Estimates, from a fitted model

Bear in mind that Ta9Cd11.4Ca0.6O20F29 has an ML-estimated volume per atom V₀ of 13.65 Å³.
At ambient conditions the ML-estimated bulk modulus of Al4Bi2S9 is 42 GPa.
// Sr3MgO4: ML-estimated static dielectric constant is 13
Key facts about O3SSr
• ML-estimated formation enthalpy: -2.35 eV atom⁻¹
Input parameters for O11W4Y2: ML-estimated bandgap = 0.96 eV
The ML-estimated volume per atom of As14Ca12Tm2Zr3 (room temperature) is 24.4 Å³ per atom.
It is well established that the ML-estimated atomic volume of B6Ni is 7.14 Å³.
K2Se2V features an ML-estimated volume per atom of 28.8 Å³ per atom.
Q: What is the ML-estimated bulk modulus B of Cl3Ga4NdO6?
A: 81 GPa.
The ML-estimated heat of formation of CuGe is 0.03 eV per atom.
Zn0.65Cu2.35O4, ML-estimated bandgap: 1.3 eV (RT)
Students should remember that BrClNi has an ML-estimated energy gap of 2.71 electron-volts.